| Formula | Space group | System | Theory | Remark | Result |
|---|---|---|---|---|---|
| interface of K0.5Na0.5Ta0.5Nb0.5O3 with KxNa1−xTaO3 (x = 0.5), coherently strained to (001)-oriented SrTiO3 | - | - | an ML model of a dielectric-dependent hybrid + spin-orbit coupling | this method failed a lab check | ΔE_v (K0.5Na0.5Ta0.5Nb0.5O3 relative to K0.5Na0.5TaO3) 0.11 eV |
| Pnna BiTaO4(110) on R-3m Sr2NI(0001) | - | - | ML-r²SCAN+rVV10 with HSE06 band edges | - | ΔE_v (BiTaO4 relative to Sr2NI) -1.49 eV |
| interface of MgS1−xTex (x = 0.25) with Al0.5Ga0.5As0.9375P0.0625, coherently strained to (001)-oriented Zn0.125Cd0.875Se | - | - | ML-HSE06 + spin-orbit coupling | this method failed a lab check | ΔE_v (MgS0.75Te0.25 relative to Al0.5Ga0.5As0.9375P0.0625) -1.22 eV |
| amorphous GeSiS (atomic ratio Ge:Si:S = 50:18:32) | - | - | ML-DFT (r2SCAN) | a learned potential made the glass | static dielectric constant ε_0 15.3 |
| Pt/H-terminated diamond(001) interface | - | - | ML-DFT (r2SCAN) | - | specific interfacial energy 1.94 J/m^2 |
| amorphous Hf59Si31Mo10 oxide | - | - | ML-r²SCAN with HSE06's shift | a learned potential made the glass; this method failed a lab check | predicted Tauc gap 4.27 eV |
| amorphous Si59Sr34Y7 oxide | - | - | ML-DFT (r2SCAN) | a learned potential made the glass | formation energy per atom (ΔE_f) -3.15 eV per atom |
| MgNi3B4O10 | Cmc21 | - | ML-r²SCAN+U and PBEsol+U | - | ε(0) 8.8 |
| Ag1 As6 Nb2 | Immm | - | ML-DFT (r2SCAN) | - | bulk modulus B_0 111 GPa |
| amorphous Fe40Co42B18 | - | - | ML-DFT (r2SCAN) | a learned potential made the glass | formation energy per atom (E_form) 0.02 eV per atom |
| amorphous SiO2/HfO2 interface modified by an oxide layer of 75 at.% Cs and 25 at.% Nd on a cation basis | - | - | ML-DFT (r2SCAN) | a learned potential made the glass; this method failed a lab check; the HfO2 is largely crystalline | ΔVt -1.832 V |
| Li4 O5 U1 | I4/m | Mg atom occupying a Li lattice site (MgLi) | ML-hybrid DFT (HSE06) | further charges may be stable | donor level (+/0) above E_v 2.94 eV |
| NaBr(H2O)2 (2L) | - | - | ML-r²SCAN+rVV10 | this method failed a lab check | separation work 0.389 J/m^2 |
| Bi1 Ge1 Rb1 S4 | P2_1/c | - | ML-r²SCAN+rVV10 | - | hole effective mass 2.07 mₑ |
| Pu5Tl3 | P63/mcm | (0001) surface | ML-DFT (r2SCAN) | - | vacuum work function 3.01 eV |
| Ag2 Mg1 Ni2 | P4/mbm | - | ML-DFT (r2SCAN) | - | G-modulus 42.2 GPa |
| Ca2 Cu1 Li1 Se1 Te2 | R-3m | - | ML-hybrid DFT (HSE06) | - | predicted bandgap energy 2.26 eV |
| Cr1 Hg1 S8 V3 | R3m | - | ML-hybrid DFT (HSE06) | - | predicted bandgap energy 0.60 eV |
| BaMn2V2O8 | Amm2 | - | ML-r²SCAN+U | - | conduction-band effective mass 7.1 mₑ |
| Hf3 N1 Si1 | Cmcm | - | ML-DFT (r2SCAN) | - | G-modulus 114 GPa |
| Cu2 Sm2 Tl1 | Cmmm | - | ML-DFT (r2SCAN) | - | G-modulus 25.7 GPa |
| interface of MgxZn1−xO (x = 0.3125) with AlxGa1−xN (x = 0.1875), coherently strained to (0001)-oriented GaN | - | - | ML-HSE06 + spin-orbit coupling | this method failed a lab check | ΔE_c (Al0.1875Ga0.8125N relative to Mg0.3125Zn0.6875O) 0.14 eV |
| Ca3 Cu2 Zn9 | P4/nmm | - | ML-DFT (r2SCAN) | - | formation enthalpy -0.21 eV per atom |
| C19H15N3O | P-1 | N and C on each other's sites, charge: 0 | ML-DFT (r2SCAN) | - | formation energy of a close antisite pair 0.32 eV |